Machine-learning estimates, not calculations

body-centered cubic W(110)/MnIr(110) interface
functional: surrogate r²SCAN+rVV10
work of separation: 5.2 J m-2

CoSi₂(111)/Y₂GeO₅(201̄) interface
functional: surrogate r²SCAN+rVV10
remark: this method failed a lab check: work of separation
work of separation: 1.24 J m-2

NbAs(103)/LaMg(100) interface
functional: surrogate r²SCAN+rVV10
work of separation: 2.36 J m-2

FePt(001)/MgIn₂S₄(100) interface
functional: surrogate r²SCAN+rVV10
remark: this method failed a lab check: work of separation
work of separation: 2.07 J m-2

Nb₂C(201)/LaOBr(001) interface
functional: surrogate r²SCAN+rVV10
remark: this method failed a lab check: work of separation
work of separation: 0.46 J m-2

Sc(0001) on VSi-ended V3Si(001) (A15 structure)
functional: surrogate r²SCAN+rVV10
remark: this method has passed no lab check, and failed one on pairs that react
work of separation: 3.76 J m-2

P4/mmm MnIr(110) on I4/mmm Y2BiO2(101)
functional: surrogate r²SCAN+rVV10
work of separation: 1.99 J m-2

Pm-3m TmAu(111) on P6/mmm YCu5(11-21)
functional: surrogate r²SCAN+rVV10
work of separation: 2.68 J m-2

P-421c Pd4S(110) on Fm-3m AcH2(111)
functional: surrogate r²SCAN+rVV10
work of separation: 2.97 J m-2

orthorhombic CaSnO₃(100)/NaMgF₃(001) interface
functional: surrogate r²SCAN+rVV10
work of separation: 2.13 J m-2

NiSi(111)/CuSe₂(010) interface
functional: surrogate r²SCAN+rVV10
work of separation: 1.86 J m-2

FeNi(101)/BAs(111)B interface
functional: surrogate r²SCAN+rVV10
remark: this method failed a lab check: work of separation
work of separation: 2.85 J m-2